Al11 Ca1 Pd1 [C2/m]
functional: ML-DFT (r2SCAN)
shear modulus of elasticity: 36.0 GPa

F1 Hf1 K1 S2 [P21/m], Nb-for-Hf substitution
functional: ML-hybrid DFT (HSE06)
remark: further charges may be stable
(+/0) donor level above the valence band: 1.58 eV

B1 Ba2 F3 O3 Zn1 [R3m], at 300 K
functional: ML-DFT (r2SCAN)
κ_L (isotopically pure): 1.58 W/mK

Ir1 Sr3 Te5 [P63/mcm]
functional: ML-DFT (r2SCAN)
shear modulus of elasticity: 17.5 GPa

IrSn2/ZnTe(001) contact
functional: ML-r²SCAN with HSE06 band edges
remark: this method failed a lab check
n-type Schottky barrier height: 1.29 eV

amorphous Ge67Mg33 oxide
functional: an ML model of a learned potential
ρ: 3.46 g/cc

β-Al2O3/β-Al0.25Ga1.75O3 on β-Al1.25Ga0.75O3(−201)
functional: an ML model of a dielectric-dependent hybrid with spin–orbit coupling
remark: this method failed a lab check
conduction-band edge of β-Al0.25Ga1.75O3 above that of β-Al2O3: -1.63 eV

H4 K2 Mg1 [I4/mmm], Ba-for-K substitution
functional: ML-hybrid DFT (HSE06)
remark: further charges may be stable
(+/0) donor level above the valence band: 4.30 eV